formula & symmetry & system & functional & remark & result \\
\hline
ordered Mg$_{0.9375}$Zn$_{0.0625}$Se & #24 & - & ML-r2SCAN, averaged at 300 K, over all directions & - & average hole effective mass 1.56 m_0 \\
zinc-blende CaS(1 1 0) & - & - & ML-r2SCAN+rVV10 & - & surface formation energy 0.68 J/m2 \\
Mg$_{3}$BeSe$_{4}$ & #121 & neutral selenium vacancy (V$_\text{Se}$), Se-rich & ML-r2SCAN & - & formation enthalpy 4.48 eV \\
Ba$_{2}$LaLuGa$_{2}$O$_{8}$(0 2 1) & #4 & - & ML-r2SCAN & - & surface formation energy 1.11 J/m2 \\
HfC(001)/Sr(111) interface & - & - & ML-r2SCAN+rVV10 & this method failed a lab check & work of interfacial separation per unit area 1.30 J/m2 \\
Pd host with Sr solute at T = 850 K & - & - & ML-r2SCAN & - & grain boundary segregation free energy -1.00 eV \\
K$_{2}$OsO$_{5}$(OH) & #8 & - & ML-r2SCAN & - & hole effective mass 20.9 m_0 \\
CaPtSi(10$\bar{1}$2) & #194 & - & ML-r2SCAN+rVV10 & - & surface formation energy 1.19 J/m2 \\
KB$_{4}$Br$_{11}$ & #51 & - & ML-r2SCAN+rVV10 & - & hole effective mass 6.3 m_0 \\
HfSiS/ML MoTe$_{2}$ contact & - & - & ML-r2SCAN+rVV10 with HSE06 band edges & this method failed a lab check & n-SBH 1.00 eV \\
ordered Mg$_{0.25}$Zn$_{0.75}$Te & #2 & - & ML-r2SCAN & - & G 19.8 GPa \\
Cmcm ZrGe2(010) on Fm-3m PbSe(110) & - & - & ML-r2SCAN+rVV10 & this method failed a lab check & interface separation energy 1.43 J/m2 \\
SnCaInAs(0 0 1) & #63 & - & ML-r2SCAN & - & work function Φ 4.00 eV \\
amorphous As14S42Se44 & - & - & ML-r2SCAN+rVV10 & a learned potential made the glass & volumetric mass density 3.36 g/cm³ \\
Rb$_{2}$AgNbS$_{4}$ & #70 & hydrogen interstitial defect (H$_\text{i}$) & ML-r2SCAN+rVV10 with HSE06 band edges & further charges may be stable & (1-/0) thermodynamic transition level above the valence band edge 2.34 eV \\
junction between β-In$_{0.5}$Ga$_{1.5}$O$_{3}$ and β-Lu$_{2}$O$_{3}$, coherently strained to (010)-oriented β-In$_{0.25}$Ga$_{1.75}$O$_{3}$ & - & - & an ML model of a dielectric-dependent hybrid with spin–orbit coupling & this method failed a lab check & valence band step from β-Lu$_{2}$O$_{3}$ to β-In$_{0.5}$Ga$_{1.5}$O$_{3}$ -0.46 eV \\
Sc4TeSe4 & I4/m & - & ML-r2SCAN & - & room-temperature resistivity 44.6 uOhm cm \\
non-crystalline 78.7ZnO–14.9SiO$_{2}$–6.4P$_{2}$O$_{5}$ (mol%) & - & - & ML-r2SCAN+rVV10 & a learned potential made the glass & volumetric mass density 4.54 g/cm³ \\
V$_{6}$RuSi & #200 & - & ML-r2SCAN & - & enthalpy of formation -0.38 eV atom⁻¹ \\
Ti$_{5}$Ge$_{3}$/Ga$_{2}$AsP(110) & - & - & ML-r2SCAN & - & interfacial energy σ 0.44 J/m2 \\
Ba$_{3}$Au/ZrO$_{2}$ gate stack & - & - & ML-r2SCAN & a learned potential made the glass; this method failed a lab check & effective work function 3.54 eV \\
Ca4In3FeGe2Rh4 & P4/mmm & (110) surface & ML-r2SCAN & - & r2SCAN-calculated adsorption energy E$_{ads}$ for COOH -2.18 eV \\
ordered Mg$_{0.25}$Zn$_{0.75}$Se & #215 & aluminum at the zinc position (Al$_\text{Zn}$) & ML-r2SCAN with HSE06 band edges & further charges may be stable & (0/1+) thermodynamic transition level above the valence band edge 2.63 eV \\
a-In$_{43}$As$_{11}$Nb$_{46}$ & - & - & ML-r2SCAN+rVV10 & a learned potential made the glass & formation energy 0.00 eV atom⁻¹ \\